Estimates for ideal, clean interfaces

SrF2(111) (fluorite type) with an AgMg(110) overlayer
functional: estimated r2SCAN+rVV10
remark: this method failed a lab check: a work of adhesion's change between two substrates
work of separation: 0.43 J/m²

L12 NbIr3(111)/cubic Laves phase HfMo2(111) junction
functional: estimated r2SCAN+rVV10
work of separation: 5.88 J/m²